Estimated by a model fitted to DFT

We ran ML-predicted r2SCAN+rVV10 on a CuSe2(010)/Ta6S(001) stack and found that its work of interfacial separation is 4.2 J/m^2.
We ran ML-predicted r2SCAN+rVV10 on a Cu3Au(100)/Ir(100) stack and found that its work of interfacial separation is 5.4 J/m^2.
We ran ML-predicted r2SCAN+rVV10 on a ZnGeAs2(110)/Sr2Ta2O7(010) stack and found that its work of interfacial separation is 0.7 J/m^2.
We ran ML-predicted r2SCAN+rVV10 on Fm-3m Ag(111) on I41/a SrWO4(101) (remark: this method failed a lab check: work of separation) and found that its work of interfacial separation is 0.5 J/m^2.
When P42/mnm V8N(110) on P63/mmc Sc2O2S(0001) is calculated with ML-predicted r2SCAN+rVV10 (remark: this method failed a lab check: work of separation), the work of interfacial separation is 2.2 J/m^2.
We ran ML-predicted r2SCAN+rVV10 on Cu(001) on Nb-ended Nb2AlC(0001) (211 MAX structure) (remark: this method has passed no lab check, and failed one on pairs that react) and found that its work of separation (WoS) is 4.5 J/m^2.
We ran ML-predicted r2SCAN+rVV10 on a TlInS2(10-12)/YSF(10-10) stack and found that its work of interfacial separation is 0.8 J/m^2.
When P63/mmc Hf(0001) on Fd-3m YNi2(110) is calculated with ML-predicted r2SCAN+rVV10, the work of interfacial separation is 4 J/m^2.
We ran ML-predicted r2SCAN+rVV10 on an YCu5(10-10)/YPt3(100) stack and found that its work of interfacial separation is 4.4 J/m^2.
We ran ML-predicted r2SCAN+rVV10 on a Sb2Te(0001)/PtSe2(0001) stack and found that its work of interfacial separation is 0.3 J/m^2.
When a Nb3Au(110)/SrAl4O7(001) stack is calculated with ML-predicted r2SCAN+rVV10 (remark: this method failed a lab check: work of separation), the work of interfacial separation is 2.3 J/m^2.
We ran ML-predicted r2SCAN+rVV10 on F-43m ScPdSb(110) on Cmcm La3TaO7(001) and found that its work of interfacial separation is 1.5 J/m^2.
We ran ML-predicted r2SCAN+rVV10 on an InSe(0001) (P-6m2)/GaGeTe(0001) stack and found that its work of interfacial separation is 0.3 J/m^2.
We ran ML-predicted r2SCAN+rVV10 on P63/mmc AuSn(10-11) on P63/mmc PdTe(10-10) and found that its work of interfacial separation is 1 J/m^2.
We ran ML-predicted r2SCAN+rVV10 on an YAg(110)/NiMnSb(110) stack and found that its work of interfacial separation is 2.4 J/m^2.
When a rock-salt NbN(100)/Mo2C(111) stack is calculated with ML-predicted r2SCAN+rVV10, the work of interfacial separation is 3.2 J/m^2.
We ran ML-predicted r2SCAN+rVV10 on a Nb3Se4(11-20)/InN(10-10) stack (remark: this method failed a lab check: work of separation) and found that its work of interfacial separation is 1.3 J/m^2.
When a MgPd(111)/HfN(100) stack is calculated with ML-predicted r2SCAN+rVV10, the work of interfacial separation is 2.3 J/m^2.
When Fm-3m ThN(100) on Pm-3n V3Sn(110) is calculated with ML-predicted r2SCAN+rVV10, the work of interfacial separation is 3 J/m^2.
We ran ML-predicted r2SCAN+rVV10 on a LaSn3(100)/LaSb(100) stack and found that its work of interfacial separation is 1.4 J/m^2.
When a TaTe4(100)/tetragonal GeO2(110) stack is calculated with ML-predicted r2SCAN+rVV10 (remark: this method failed a lab check: work of separation), the work of interfacial separation is 0.5 J/m^2.
We ran ML-predicted r2SCAN+rVV10 on Ag(111) on Sn-ended CaSnO3(010) (orthorhombic perovskite structure) (remark: this method failed a lab check: a work of adhesion's change between two substrates) and found that its work of separation (WoS) is 1.2 J/m^2.
We ran ML-predicted r2SCAN+rVV10 on a Cs(100)/SnO(001) stack (remark: this method failed a lab check: work of separation) and found that its work of interfacial separation is 0.3 J/m^2.
We ran ML-predicted r2SCAN+rVV10 on a HgIn(11-20)/AlAs(110) stack (remark: this method failed a lab check: work of separation) and found that its work of interfacial separation is 0.9 J/m^2.